Neural-network predictions:

* Ba3CaO3 [I4mm]: ML-DFT-r2SCAN formation enthalpy -2.42 eV per atom